All results below come from a machine-learned surrogate that estimates what the named method would give; none is a calculation or measurement. Some random noise has been added.

The relaxed adhesion energy (work per area to split the interface, minimized over which surface keeps the impurity) that surrogate r2SCAN assigns to a film of Rh(111) on IrO2(101) (rutile structure) with 6.1e14 atoms/cm² of Cl at the interface (remark: not checked against measurements) is 0.28 J/m².
For a defect pair in SiGe, ordered as zinc blende (the real alloy is random) with substitutional Ni on the Si site next to substitutional Cd on the Si site (remark: all defects neutral), we find the surrogate HSE06 pairwise binding energy to be 0.3 eV.
[surrogate HSE06] The binding energy (neutral pair relative to its separate neutral parts, positive if bound) for SiGe, ordered as zinc blende (the real alloy is random) with substitutional Nb on the Ge site sitting right next to substitutional Cu on the Si site is 1.47 eV.
The predicted total binding energy (fully separated minus clustered, neutral charge states throughout) for the vacancy-dopant cluster GaMgV in germanium, using surrogate HSE06, is 2.50 eV.
The predicted dopant segregation energy (positive if the dopant prefers the semiconductor interior to every interface site) for a single N interstitial at the boundary between Si(001) and a film of amorphous Si0.9Ge0.1O2 (remark: an idealized interface; a learned potential made the glass), using surrogate r2SCAN, is -3.1 eV.
The surrogate HSE06 functional places the neutral-interstitial binding energy for the complex formed when a single Ag interstitial joins a vacancy decorated with two Bi on adjacent substitutional sites in germanium at about 2.5 eV.
Density functional theory with surrogate r2SCAN+rVV10 puts the work of separation for Au(111)/BaWO4(001) (scheelite structure) with 9.5 S atoms per square nanometre between film and substrate (remark: this method failed a lab check: a work of adhesion's change between two substrates) at 0.38 J/m2.
For an interstitial Mn atom at an interface site in the PdGe/Ge(001) stack (remark: an idealized interface), we find the surrogate r2SCAN interfacial segregation energy (energy at the preferred interface site, taking the semiconductor interior as zero) to be -2.5 eV.
Question: For the nearest-neighbour pair of an interstitial Zr atom and the Pd_Ge substitutional defect in SiGe, ordered as zinc blende (the real alloy is random), what is the neutral-pair binding energy (positive when the pair is more stable than its separate neutral parts) in surrogate HSE06? Answer: 2.06 eV.
The value we adopt for the surrogate r2SCAN work of separation (relaxed, with the impurity staying on whichever surface gives the lower energy) of the Ru(0001)/TiO2(110) (rutile structure) interface with H at 2/3 monolayer coverage (remark: not checked against measurements) is 0.5 J/m².
The surrogate r2SCAN work of separation (relaxed separated slabs minus the joined interface, per unit area, with the impurity on its preferred side) for Ir(111) deposited over an amount of Cl equivalent to 1/2 ML on rutile-type RuO2(101) (remark: not checked against measurements) is 0.1 J/m².
If surrogate HSE06 is used for one In atom in place of a host Mo atom next to an extra Mn atom between lattice sites in MoS2 (P63/mmc), the resulting pair binding energy (energy of the isolated neutral defects minus that of the neutral pair) is 1.76 eV.
Modelling Ge containing a single vanadium interstitial attached to a monovacancy with three P substituted in its first shell with surrogate HSE06, one finds that the attachment energy (one extra neutral interstitial joining a neutral cluster, positive if bound) is about 3.5 eV.
If surrogate HSE06 is used for one Zr atom in place of a host Sn atom with an interstitial Zr atom as its nearest neighbour in litharge-type SnO, the resulting pair dissociation energy (energy needed to split the neutral pair into isolated neutral defects) is about -0.2 eV.
If surrogate r2SCAN is used for CoSi (FeSi type) on Si(111) with interstitial C at the interface (remark: an idealized interface), the resulting segregation energy (best interface site versus semiconductor bulk, negative values favour pile-up) is -1.9 eV.
Next is Pd(111) on baddeleyite-type ZrO2(111) with a sheet density of 1.3e15 B atoms per cm² where the two meet (remark: not checked against measurements), where surrogate r2SCAN puts the film-substrate work of separation (including relaxation, with the impurity remaining on the surface where it is more stable) at 1.2 J/m².
With exchange and correlation described by surrogate HSE06, the binding energy (neutral pair relative to its separate neutral parts, positive if bound) for the vanadium interstitial and substitutional Se on the As site on neighbouring sites in AlAs (F-43m) is 0.7 eV.
